Ca₂F₃Cl (P3̄m1); ML-r2SCAN (remark: without LO-TO splitting); highest zone-center phonon 408 cm-1
amorphous As76Mg24 oxynitride with 10% N; ML-r2SCAN (remark: a learned potential made the glass); formation energy -1.9 eV/atom
Ti₃HfO₈ (P2/m); ML-r2SCAN; static dielectric constant 135
GeSb₂Se₇ (P1); ML-r2SCAN; predicted band gap 1.3 eV
PdAgAl₆ (R3̄m); ML-r2SCAN; plasma frequency 6.0 eV
Ge2TeSe (Pm), F on Te's site; ML-HSE06 (remark: further charges may be stable); transition level above valence band (+1/0) 0.2 eV
Mg2Sc2O5 (P63/mmc), interstitial Ag; ML-DD-RSH-CAM (remark: further charges may be stable); transition level above valence band (+1/0) 5.6 eV
1L MoS₂ contacted by Pt₃Sn (111); ML-r²SCAN+rVV10; unrelaxed work of separation 0.9 J/m²
amorphous silicon-arsenic-tellurium-selenium (18 at.% Si, 3 at.% As, 14 at.% Te and 65 at.% Se); ML-r²SCAN+rVV10 (remark: a learned potential made the glass); density 4.0 g/cm³
NiFeF₅ (Pnma); ML-r²SCAN+U; shear modulus 40 GPa
amorphous Hf₃₀.₈Al₉.₂O₂₉.₄N₃₀.₆; ML-r2SCAN (remark: a learned potential made the glass); static dielectric constant 22
YPtSb (110) [F4̄3m] on ZnRh₂O₄ (100) [Fd3̄m]; ML-r²SCAN+rVV10 with HSE06 band edges; valence offset (film less substrate) 1.5 eV
Pt (100) [Fm3̄m] on BaZrO₃ (100) [Pm3̄m]; ML-r²SCAN+rVV10 (remark: this method failed a lab check); work of separation 1.8 J/m²
Sc2Hf3N6 (C2/m), (10-1) surface; ML-r2SCAN; ionization potential 4.2 eV
amorphous Si-Al-Ta-O (cation ratio Si:Al:Ta = 71:19:10); ML-r2SCAN (remark: a learned potential made the glass); formation energy -2.9 eV/atom
amorphous lanthanum-selenium-sulfur (71 at.% La, 9 at.% Se and 20 at.% S); ML-r²SCAN+rVV10 (remark: a learned potential made the glass); density 5.8 g/cm³